Approximate values from a learned model for materials that may not exist.

| Formula | Symmetry | Theory | Remark | Result |
|---|---|---|---|---|
| MgTi4C3 | R-3m | ML-r2SCAN | - | shear modulus 89 GPa |
| amorphous SiO$_{2}$/HfO$_{2}$ with a mixed-oxide dipole layer (50% Ag, 50% Yb) | - | ML-r2SCAN | a learned potential made the glass; this method failed a lab check; the HfO2 is largely crystalline | threshold shift -0.792 V |
| NaNdO$_{2}$ | R$\bar{3}$m, no. 166 | ML-HSE06 | - | electronic permittivity 3.39 |
| LaY$_{6}$MoSi$_{8}$O$_{28}$ | P1, no. 1 | ML-r2SCAN and HSE06 | - | static permittivity 10.1 |